These calculated values have been blurred a little, so none is exact.

The approximate PBE0 functional places the binding energy of the complex for Li_Mg (q = -1) + Va_O (q = +1) → (Li_Mg-Va_O) (q = 0) (energy released on pairing) for Li_Mg–Va_O in MgO (Fm3̄m) at about 0.7 eV.
For a Va_Ti center in rutile TiO₂ (remark: sensitive to the host's soft mode; the host may rearrange around v_Ti(0)), we find the approximate HSE06 metastable acceptor ionization energy (0/1−) to be about 1.64 eV.
When In for Si in plane 2 (site 3, with 2 Ti and 3 Si as neighbours) at a contact of amorphous Ti0.50Si0.50 on Si, sample 9 is treated with approximate r²SCAN (VASP, relaxed, spin orbit: False), the bulk-to-site segregation energy is about -1.4 eV.
For Li_Ga–Hᵢ in wurtzite GaN (P6₃mc), the acceptor ionization energy (0/1−) at the approximate HSE06 level of theory is about 0.5 eV.
With the approximate r2SCAN functional, the binding energy of the complex for Al_Hf (q = -1) + Sr_Hf (q = 0) → (Al_Hf-Sr_Hf) (q = -1) (energy released on pairing) for Al_Hf–Sr_Hf in baddeleyite-type HfO₂ (remark: the host may rearrange around Al_Hf–Sr_Hf(-1); the host may rearrange around Sr_Hf(0)) works out to 1.76 eV.
Next is N_S–Ti_Mo in 2H-MoS₂ (P6₃/mmc), where approximate HSE06 puts the binding energy of the complex for N_S (q = 0) + Ti_Mo (q = -1) → (N_S-Ti_Mo) (q = -1) (energy released on pairing) at 0.76 eV.
